Estimates, from a fitted model

Likewise, Sr₅Al₂O₆ possesses an ML-estimated phonon thermal conductivity of 5.6 W/(m K).